Predictions of a model fitted to DFT for real and hypothetical materials (not first-principles results)

We ran ML-r²SCAN+U on Fe3Cr2Sc(PO4)6 in P1 and found that its effective mass of a hole (m*_h) is 17.7 mₑ. When Fr2RbCrH6 in Immm, #71 is calculated with ML-r²SCAN+U, the effective mass of a hole (m*_h) is 27.5 mₑ. We ran an ML model of a calculation of effective masses (r²SCAN on HSE06's structure, without spin-orbit coupling) on Ca4Al3B3O13 in Cc, #9 and found that its average effective mass of holes is 14.6 mₑ. We ran ML-r2SCAN meta-GGA on SrRu2Te5 in Pmn21, #31 and found that its effective mass of a hole (m*_h) is 1.15 mₑ. When ordered GaAgSe1.2S0.8 in P-1, #2 is calculated with ML-r2SCAN meta-GGA, the effective mass of a hole (m*_h) is 1.34 mₑ. When LiSrYS3 in C2/m is calculated with ML-HSE06 with spin-orbit coupling where it matters, averaged at 300 K, over all directions, the HSE06 mean hole effective mass m_h* is 0.99 mₑ. We ran ML-r²SCAN, averaged at 300 K, over all directions on SnB2S4 in Cccm, #66 and found that its average effective mass of holes is 0.59 mₑ. We ran ML-r2SCAN meta-GGA on InGa7Co4Te14S2 in I-4 and found that its effective mass of a hole (m*_h) is 1.63 mₑ. We ran ML-r²SCAN+rVV10 on TlGdGeSe4 in P21, #4 and found that its effective mass of a hole (m*_h) is 0.77 mₑ. We ran ML-r²SCAN+rVV10 on ordered Sr3Te2.5S2.5Mo in I-4m2, #119 and found that its effective mass of a hole (m*_h) is 1.80 mₑ. We ran ML-r2SCAN meta-GGA on BaH2P2O6·2H2O in C2221, #20 and found that its effective mass of a hole (m*_h) is 7.1 mₑ. When PoTeSe in P212121, #19 is calculated with ML-HSE06 with spin-orbit coupling where it matters, averaged at 300 K, over all directions, the HSE06 mean hole effective mass m_h* is 0.43 mₑ.